Machine-learning estimates (not calculations).

When hexagonal Tm (10-10) grown on tetragonal TiAlN<sub>2</sub> (110) [rock salt (100)], coincidence cell 3 is calculated with ML-r2SCAN+rVV10, the ΔΦ (Tm relative to TiAlN<sub>2</sub>) is 1.07 eV. When L12 VRh<sub>3</sub> (111) grown on hexagonal PtSn (10-10) is calculated with ML-r2SCAN+rVV10, the ΔΦ (VRh<sub>3</sub> relative to PtSn) is 0.69 eV. We ran ML-r2SCAN+rVV10 on orthorhombic VB (010) grown on cubic TaN (100) and found that its ΔΦ (VB relative to TaN) is 0.88 eV. We ran ML-r2SCAN+rVV10 on hexagonal AlB<sub>2</sub> (10-12) grown on monoclinic Ta<sub>2</sub>Se<sub>3</sub> (10-1) and found that its ΔΦ (AlB<sub>2</sub> relative to Ta<sub>2</sub>Se<sub>3</sub>) is 0.03 eV. We ran ML-r2SCAN+rVV10 on δ-Ni<sub>2</sub>Si (001) grown on cubic ScSe (100) and found that its ΔΦ (Ni<sub>2</sub>Si relative to ScSe) is 1.70 eV. We ran ML-r2SCAN+rVV10 on cubic ZrRu (100) grown on tetragonal TiAl (001) and found that its ΔΦ (ZrRu relative to TiAl) is -0.47 eV. We ran ML-r2SCAN+rVV10 on orthorhombic Pt<sub>2</sub>Ge<sub>3</sub> (100) grown on trigonal Ta<sub>2</sub>C (0001) and found that its ΔΦ (Pt<sub>2</sub>Ge<sub>3</sub> relative to Ta<sub>2</sub>C) is -0.32 eV. When bcc Li (100) grown on cubic ScB<sub>12</sub> (100), coincidence cell 3 is calculated with ML-r2SCAN+rVV10, the ΔΦ (Li relative to ScB<sub>12</sub>) is -2.04 eV. When rhombohedral LiPb (11-20) grown on hexagonal WC (11-20), coincidence cell 3 is calculated with ML-r2SCAN+rVV10, the ΔΦ (LiPb relative to WC) is -0.98 eV. We ran ML-r2SCAN+rVV10 on Fm-3m TiN(100) on I4/mcm Fe2B(101) and found that its ΔΦ (TiN relative to Fe<sub>2</sub>B) is -1.40 eV. We ran ML-r2SCAN+rVV10 on hexagonal PdTe (0001) grown on hexagonal Ru<sub>7</sub>B<sub>3</sub> (0001) and found that its ΔΦ (PdTe relative to Ru<sub>7</sub>B<sub>3</sub>) is 0.22 eV. We ran ML-r2SCAN+rVV10 on cubic PdCu<sub>3</sub> (110) grown on tetragonal TiGa<sub>3</sub> (112) and found that its ΔΦ (PdCu<sub>3</sub> relative to TiGa<sub>3</sub>) is 0.22 eV. When tetragonal WB (001) grown on fcc Au (100) is calculated with ML-r2SCAN+rVV10, the ΔΦ (WB relative to Au) is -0.49 eV. When fcc Pd (111) grown on orthorhombic TiSi (210), coincidence cell 2 is calculated with ML-r2SCAN+rVV10, the ΔΦ (Pd relative to TiSi) is 0.84 eV. We ran ML-r2SCAN+rVV10 on hexagonal Hf<sub>5</sub>Al<sub>3</sub>N (0001) grown on hexagonal Ta<sub>3</sub>AlC<sub>2</sub> (0001) and found that its ΔΦ (Hf<sub>5</sub>Al<sub>3</sub>N relative to Ta<sub>3</sub>AlC<sub>2</sub>) is -0.84 eV. We ran ML-r2SCAN+rVV10 on tetragonal NbPd<sub>3</sub> (001) grown on rutile IrO<sub>2</sub> (110) and found that its ΔΦ (NbPd<sub>3</sub> relative to IrO<sub>2</sub>) is -1.38 eV. When L12 VIr<sub>3</sub> (110) grown on tetragonal CoSn<sub>2</sub> (101) is calculated with ML-r2SCAN+rVV10, the ΔΦ (VIr<sub>3</sub> relative to CoSn<sub>2</sub>) is 0.23 eV. When Pm-3m MgPd(110) on I41md NbP(103) is calculated with ML-r2SCAN+rVV10, the ΔΦ (MgPd relative to NbP) is -0.78 eV. When tetragonal WB (112) grown on tetragonal Mo<sub>2</sub>B (001), coincidence cell 2 is calculated with ML-r2SCAN+rVV10, the ΔΦ (WB relative to Mo<sub>2</sub>B) is -0.18 eV. We ran ML-r2SCAN+rVV10 on monoclinic Co<sub>2</sub>Al<sub>9</sub> (001) grown on hexagonal ScB<sub>2</sub> (0001) and found that its ΔΦ (Co<sub>2</sub>Al<sub>9</sub> relative to ScB<sub>2</sub>) is -1.36 eV. We ran ML-r2SCAN+rVV10 on tetragonal Mn<sub>3</sub>Ga (112) grown on cubic SrHg (110), coincidence cell 2 and found that its ΔΦ (Mn<sub>3</sub>Ga relative to SrHg) is 1.67 eV. We ran ML-r2SCAN+rVV10 on trigonal PtSe<sub>2</sub> (0001) grown on hexagonal Be (10-10), coincidence cell 4 and found that its ΔΦ (PtSe<sub>2</sub> relative to Be) is 0.34 eV. When trigonal PtSe<sub>2</sub> (0001) grown on pyrochlore Bi<sub>2</sub>Ru<sub>2</sub>O<sub>7</sub> (111), coincidence cell 2 is calculated with ML-r2SCAN+rVV10, the ΔΦ (PtSe<sub>2</sub> relative to Bi<sub>2</sub>Ru<sub>2</sub>O<sub>7</sub>) is 0.98 eV. When fcc Cu (110) grown on hexagonal WB<sub>2</sub> (0001) is calculated with ML-r2SCAN+rVV10, the ΔΦ (Cu relative to WB<sub>2</sub>) is -0.37 eV. We ran ML-r2SCAN+rVV10 on orthorhombic Ru<sub>2</sub>Si (001) grown on orthorhombic PtSi (100) and found that its ΔΦ (Ru<sub>2</sub>Si relative to PtSi) is -0.40 eV. We ran ML-r2SCAN+rVV10 on orthorhombic Ir<sub>2</sub>Si (010) grown on cubic TbHg (110) and found that its ΔΦ (Ir<sub>2</sub>Si relative to TbHg) is 1.52 eV. When P-31m Ta2N(0001) on I4/mcm Ta5Ge3(110), fit 2 is calculated with ML-r2SCAN+rVV10, the ΔΦ (Ta<sub>2</sub>N relative to Ta<sub>5</sub>Ge<sub>3</sub>) is 0.71 eV. When rhombohedral Ti<sub>5</sub>Al<sub>2</sub>C<sub>3</sub> (0001) grown on orthorhombic W<sub>2</sub>C (101) is calculated with ML-r2SCAN+rVV10, the ΔΦ (Ti<sub>5</sub>Al<sub>2</sub>C<sub>3</sub> relative to W<sub>2</sub>C) is 0.34 eV. We ran ML-r2SCAN+rVV10 on P63/mmc PtSn(10-10) on Fd-3m MgCu2(111) and found that its ΔΦ (PtSn relative to MgCu<sub>2</sub>) is 0.08 eV. We ran ML-r2SCAN+rVV10 on orthorhombic Ru<sub>2</sub>Si (001) grown on cubic TiN (100) and found that its ΔΦ (Ru<sub>2</sub>Si relative to TiN) is 1.93 eV. When P21212 Pd7Se4(010) on Im-3m Fe(100) is calculated with ML-r2SCAN+rVV10, the ΔΦ (Pd<sub>7</sub>Se<sub>4</sub> relative to Fe) is 1.16 eV. We ran ML-r2SCAN+rVV10 on tetragonal WSi<sub>2</sub> (001) grown on bcc V (100) and found that its ΔΦ (WSi<sub>2</sub> relative to V) is 0.80 eV.